70.1MgO-16.2Ta2O5-13.6Sc2O3 glass (mol%) by ML-r2SCAN (remark: a learned potential made the glass) → formation energy -3.04 eV/atom
Ga7Ge2 (Fmm2, orthorhombic) by ML-r2SCAN → estimated band gap 0.00 eV
CsAsSe2S (Cmc21, orthorhombic) by ML-HSEsol → electronic permittivity 4.79
Hf3Ni4Si2 (P-62m) by ML-r2SCAN → phonon-limited resistivity at 300 K 57 μΩ cm
KCuF3 (potassium copper fluoride) (Pm-3m, cubic) by ML-r2SCAN+U → hole mass 1.28 m_e
monolayer antimonene on IrO2(110) by ML-r2SCAN+rVV10 → unrelaxed work of separation 2.43 J/m²
78TiO2-22Al2O3 glass (mol%) by ML-r2SCAN+rVV10 (remark: a learned potential made the glass) → formation energy -3.27 eV/atom
K4Te2S4BrO12 (Cmc21, orthorhombic) by ML-r2SCAN+U → estimated band gap 0.54 eV
R-3m Ba2NF(0001) on Fm-3m Mg2Ge(111) by ML-r2SCAN+rVV10 with HSE06 band edges → valence offset (film less substrate) -0.91 eV
Sc2SnPd4Rh2Au24 (I-4m2, tetragonal), neutral scandium-site vacancy (VSc), under scandium-rich conditions by ML-r2SCAN → formation energy 3.67 eV
Hf5ZrO5 (C2/m, monoclinic) by ML-r2SCAN → shear modulus 111 GPa
HoBe2 (P63/mmc, hexagonal), (10-10) surface by ML-r2SCAN → work function 2.92 eV
Si0.96Al0.04O1.617N0.242 glass by ML-HSE06 (remark: a learned potential made the glass) → estimated gap with tail states 5.22 eV
cubic antiperovskite Sr3BiN by ML-r2SCAN → shear modulus 39.1 GPa
Ba2HfIrO6 (P-3m1, trigonal) by ML-r2SCAN → mean linear thermal expansion at 300 K 9.2 ppm/K
Ba12Se2S3Br18O4 (C2, monoclinic), absolute temperature 300 K by ML-r2SCAN+rVV10 → isotopically pure lattice thermal conductivity 0.42 W/(m K)
Sc2Ni3Ge5 (Ibam, orthorhombic) by ML-r2SCAN → plasma frequency 3.14 eV
Pmc21 AlGaN2(010) [wurtzite (10-10)] on P63/mmc Na3P(0001) by ML-r2SCAN+rVV10 with HSE06 band edges → valence offset (film less substrate) -1.50 eV
CaMnRhAs2 (I-4m2, tetragonal) by ML-r2SCAN → formation energy -0.79 eV per atom
YFePd5Sn (P4/mmm), (112) surface by ML-RPBE → adsorption energy of OH by RPBE -0.68 eV
InAl4N5 (Cm, monoclinic) by ML-HSE06 → formation energy -1.15 eV per atom
CoNiAl4 (R-3m, rhombohedral), (10-14) surface by ML-BEEF-vdW, on RPBE's structures → adsorption energy of CO by BEEF-vdW -1.54 eV
34.2In2O3-65.8MgO glass (mol%) by ML-r2SCAN (remark: a learned potential made the glass) → static dielectric constant 13.3
AgAlSiSe4 (I-4, tetragonal), diffusion of interstitial aluminum, ion charge: 1, path: the easiest by ML-r2SCAN+rVV10 on a learned potential's paths → migration barrier 0.91 eV